Estimates, from a fitted model

# ML-estimated melting point [kelvins]; ML-estimated linear thermal expansion coefficient [10⁻⁶/K]; ML-estimated volume per atom [Å^3]; ML-estimated formation energy [eV/atom]
ZnInCrTe4 (space group I-42m): 1100 10.0 30 -0.43
Cu0.3Ag1.66S: 1000 15.6 18.8 -0.15
triclinic ScNa11Br2O6 (space group P-1): 1200 24.1 17.1 -1.91
GdAu4: 1500 14.4 19.2 -0.51
strontium diselenite: 940 20.4 16.0 -1.66
Ni3Sb2: 1300 14.2 15.4 -0.28
Zr3Cr2I18: 770 26.4 39 -0.85
Cs2Li3RhO4: 1200 21.4 15.8 -1.65
Rb3GeI3Br2: 770 36.8 41 -1.35
Sn3BrCl5: 510 27.4 27 -1.09
BeInPb2S2I5: 780 22.5 34 -0.68
Cs3BiBr6: 870 35.9 42 -1.55
Rb2VLiSe4: 950 28.9 31 -1.14
Ge2Au: 760 14.7 19.2 0.01
PrBr2.55I0.45 (space group P63/m): 1000 27.7 31 -2.23
LiSi4SbSe2S8: 830 12.7 25 -0.71
Cs2CdGeSe4: 1000 26.1 34 -0.98
Sn2Pd3S2 (space group C2/m): 1000 15.2 18.8 -0.51